Neural-network predictions for known or invented materials (not calculations).

junction between AlxGa1−xAs (x = 0.9375) and Si1−xGex (x = 0.9375), coherently strained to (110)-oriented GaAs
functional: ML-HSE06 + SOC
remark: this method failed a lab check
valence band discontinuity ΔEv (positive if higher in the first layer): -1.18 eV

junction between AlAs and GaAs1−xPx (x = 0.6875), coherently strained to (001)-oriented GaAs
functional: ML-HSE06 + SOC
remark: this method failed a lab check
valence band discontinuity ΔEv (positive if higher in the first layer): -0.40 eV

junction between Hg0.125Mg0.875Se0.0625Te0.9375 and HgTe, coherently strained to (001)-oriented CdTe
functional: ML-HSE06 + SOC
remark: this method failed a lab check
valence band discontinuity ΔEv (positive if higher in the first layer): -0.89 eV

junction between GaAs1−xPx (x = 0.3125) and In0.3125Ga0.6875As0.6875P0.3125, coherently strained to (110)-oriented GaAs
functional: ML-HSE06 + SOC
remark: this method failed a lab check
valence band discontinuity ΔEv (positive if higher in the first layer): -0.08 eV

AlAs0.75P0.25/Al0.25Ga0.75As0.5625Sb0.4375 on In0.6875Al0.3125P(001)
functional: ML-HSE06 + SOC
remark: this method failed a lab check
valence band discontinuity ΔEv (positive if higher in the first layer): -0.96 eV

junction between InAs and In0.625Ga0.375As0.4375P0.5625, coherently strained to (001)-oriented InP
functional: ML-HSE06 + SOC
remark: this method failed a lab check
valence band discontinuity ΔEv (positive if higher in the first layer): 0.32 eV

junction between GaAs0.625P0.125Sb0.25 and AlxGa1−xSb (x = 0.375), coherently strained to (110)-oriented GaAs
functional: ML-HSE06 + SOC
remark: this method failed a lab check
valence band discontinuity ΔEv (positive if higher in the first layer): -0.67 eV

junction between InxGa1−xSb (x = 0.125) and AlxGa1−xSb (x = 0.1875), coherently strained to (001)-oriented GaAs
functional: ML-HSE06 + SOC
remark: this method failed a lab check
valence band discontinuity ΔEv (positive if higher in the first layer): 0.16 eV

junction between Al0.5625Ga0.4375As0.875Sb0.125 and InxGa1−xP (x = 0.5), coherently strained to (001)-oriented GaAs
functional: ML-HSE06 + SOC
remark: this method failed a lab check
valence band discontinuity ΔEv (positive if higher in the first layer): 0.43 eV

In0.3125Ga0.6875Sb/AlSb on In0.55Ga0.45As(001)
functional: ML-HSE06 + SOC
remark: this method failed a lab check
valence band discontinuity ΔEv (positive if higher in the first layer): 0.57 eV

junction between CdS1−xSex (x = 0.6875) and In0.875Ga0.125As0.5P0.5, coherently strained to (001)-oriented InP
functional: ML-HSE06 + SOC
remark: this method failed a lab check
valence band discontinuity ΔEv (positive if higher in the first layer): -0.68 eV

junction between InxGa1−xP (x = 0.5) and In0.5625Al0.1875Ga0.25P, coherently strained to (110)-oriented GaAs0.75P0.25
functional: ML-HSE06 + SOC
remark: this method failed a lab check
valence band discontinuity ΔEv (positive if higher in the first layer): 0.06 eV

junction between InAs and In0.4375Ga0.5625As0.375Sb0.625, coherently strained to (001)-oriented In0.25Al0.75Sb
functional: ML-HSE06 + SOC
remark: this method failed a lab check
valence band discontinuity ΔEv (positive if higher in the first layer): -0.36 eV

In0.25Ga0.75P/Hg0.125Mg0.875S on GaAs(001)
functional: ML-HSE06 + SOC
remark: this method failed a lab check
valence band discontinuity ΔEv (positive if higher in the first layer): 1.64 eV

junction between GaAs and Zn0.9375Cd0.0625S0.8125Te0.1875, coherently strained to (001)-oriented GaAs
functional: ML-HSE06 + SOC
remark: this method failed a lab check
valence band discontinuity ΔEv (positive if higher in the first layer): 0.81 eV

junction between In0.0625Ga0.9375As0.125Sb0.875 and InAs1−xSbx (x = 0.5), coherently strained to (001)-oriented InAs
functional: ML-HSE06 + SOC
remark: this method failed a lab check
valence band discontinuity ΔEv (positive if higher in the first layer): 0.06 eV

junction between InxGa1−xP (x = 0.5) and GaP, coherently strained to (001)-oriented GaAs
functional: ML-HSE06 + SOC
remark: this method failed a lab check
valence band discontinuity ΔEv (positive if higher in the first layer): -0.18 eV

junction between InxGa1−xAs (x = 0.4375) and AlxGa1−xAs (x = 0.125), coherently strained to (110)-oriented AlAs0.6875Sb0.3125
functional: ML-HSE06 + SOC
remark: this method failed a lab check
valence band discontinuity ΔEv (positive if higher in the first layer): 0.01 eV

junction between GaN and Mg0.375Cd0.0625Zn0.5625O, coherently strained to (0001)-oriented ZnO
functional: ML-HSE06 + SOC
remark: this method failed a lab check
valence band discontinuity ΔEv (positive if higher in the first layer): 0.31 eV

junction between InxGa1−xAs (x = 0.4375) and AlAs1−xSbx (x = 0.9375), coherently strained to (110)-oriented InP
functional: ML-HSE06 + SOC
remark: this method failed a lab check
valence band discontinuity ΔEv (positive if higher in the first layer): -0.42 eV

junction between AlAs and In0.3125Ga0.6875As0.4375P0.5625, coherently strained to (110)-oriented Ge
functional: ML-HSE06 + SOC
remark: this method failed a lab check
valence band discontinuity ΔEv (positive if higher in the first layer): -0.36 eV

junction between InAs1−xPx (x = 0.5625) and In0.5Al0.3125Ga0.1875As, coherently strained to (001)-oriented GaAs
functional: ML-HSE06 + SOC
remark: this method failed a lab check
valence band discontinuity ΔEv (positive if higher in the first layer): 0.01 eV

junction between InxGa1−xSb (x = 0.3125) and CdS, coherently strained to (001)-oriented In0.8125Al0.1875As
functional: ML-HSE06 + SOC
remark: this method failed a lab check
valence band discontinuity ΔEv (positive if higher in the first layer): 2.05 eV

junction between CdS1−xTex (x = 0.25) and Si1−xGex (x = 0.59375), coherently strained to (001)-oriented GaAs
functional: ML-HSE06 + SOC
remark: this method failed a lab check
valence band discontinuity ΔEv (positive if higher in the first layer): -0.80 eV

junction between Hg0.5Zn0.5S0.4375Te0.5625 and CdS1−xSex (x = 0.8125), coherently strained to (001)-oriented ZnTe
functional: ML-HSE06 + SOC
remark: this method failed a lab check
valence band discontinuity ΔEv (positive if higher in the first layer): 0.68 eV

junction between In0.4375Al0.5Ga0.0625Sb and In0.375Al0.625As0.375Sb0.625, coherently strained to (001)-oriented GaSb
functional: ML-HSE06 + SOC
remark: this method failed a lab check
valence band discontinuity ΔEv (positive if higher in the first layer): 0.36 eV

junction between GaP1−xSbx (x = 0.8125) and InP, coherently strained to (001)-oriented In0.5Al0.5As
functional: ML-HSE06 + SOC
remark: this method failed a lab check
valence band discontinuity ΔEv (positive if higher in the first layer): 1.06 eV

junction between InAs1−xSbx (x = 0.125) and InAs1−xPx (x = 0.1875), coherently strained to (001)-oriented InP
functional: ML-HSE06 + SOC
remark: this method failed a lab check
valence band discontinuity ΔEv (positive if higher in the first layer): 0.29 eV

Al0.8125Ga0.1875As0.625Sb0.375/In0.5625Al0.4375As0.8125P0.1875 on InP(001)
functional: ML-HSE06 + SOC
remark: this method failed a lab check
valence band discontinuity ΔEv (positive if higher in the first layer): 0.31 eV

junction between InxAl1−xP (x = 0.6875) and AlxGa1−xAs (x = 0.625), coherently strained to (001)-oriented InAs
functional: ML-HSE06 + SOC
remark: this method failed a lab check
valence band discontinuity ΔEv (positive if higher in the first layer): -0.29 eV

In0.75Ga0.25As/Hg0.625Zn0.25Mg0.125S on InP(001)
functional: ML-HSE06 + SOC
remark: this method failed a lab check
valence band discontinuity ΔEv (positive if higher in the first layer): 0.88 eV

In0.625Ga0.375As/InAs0.3125P0.6875 on In0.0625Al0.9375Sb(110)
functional: ML-HSE06 + SOC
remark: this method failed a lab check
valence band discontinuity ΔEv (positive if higher in the first layer): 0.26 eV